Calculated results with some random noise added

approximate HSE06 gives a complex of the O vacancy and a vacant O site in monoclinic HfO2 an association energy for v_O(+1) + v_O(+2) → v_O–v_O(+3) of -0.64 eV.